amorphous Mg78B22 oxynitride with 29% N by ML-r²SCAN with HSE06's shift (remark: a learned potential made the glass; this method failed a lab check) → estimated Tauc-plot optical bandgap 3.79 eV
Tb₂Ta₃Ca₄(010) surface (Pnma) by an ML model of the study of adsorption in HSE06+D4 (starting from r²SCAN's structures) → E_ads(H) from HSE06+D4 -1.03 eV
Y(0001) on Nb2O5(110) (B-type pentoxide structure) by ML-r²SCAN+rVV10 (remark: this method failed a lab check) → reversible work per unit area to separate the interface into two free surfaces 3.50 J/m2
Hg0.375Mg0.625Te/In0.75Al0.25As0.125Sb0.875 on InSb(110) by ML-HSE06 + SOC (remark: this method failed a lab check) → CBO (In₀.₇₅Al₀.₂₅As₀.₁₂₅Sb₀.₈₇₅ − Hg₀.₃₇₅Mg₀.₆₂₅Te) -0.47 eV
MgMn₂MoO₆ (C2) by ML-hybrid DFT (HSE06) → estimated band gap E_g 1.99 eV
Ba₂NiSeO₆ (R3̄m) by ML-r²SCAN+U → CBM effective mass 0.77 m_0
SrSc₂O(BO₃)₂ (R32) by ML-hybrid DFT (HSE06) → high-frequency dielectric constant 2.54
ScPSe(101) surface (P4/nmm) by ML-DFT (r2SCAN) → work function 5.19 eV
Si(100) with a CaAu₅ overlayer by ML-r²SCAN with HSE06 band edges (remark: this method failed a lab check) → Schottky barrier Φ_n 0.43 eV
Ba₄Ta₂O₉ (P321) by ML-DFT (r2SCAN) (remark: without LO-TO splitting) → highest Γ-point phonon frequency 788 cm-1
Sr₂CrSbO₆ (I4/mmm) by ML-r²SCAN+U → heat of formation -2.63 eV/atom
Rh(111)–MoSi₂N₄ monolayer interface by ML-r²SCAN+rVV10 → rigid work of separation 0.55 J/m2